Estimated by a model fitted to DFT

1. m-HfO2, pair made of a Fe-on-Hf substitution and a N-on-O substitution: ML-HSE06 (remark: shallow levels aren't counted) transition level ε(2-/3-) measured from the VBM 3.87 eV
2. α-Al2O3 (R-3c), pair made of a W-on-Al substitution and a Cl interstitial defect: ML-predicted HSE06 (remark: shallow levels aren't counted) transition level ε(4+/3+) measured from the VBM 1.58 eV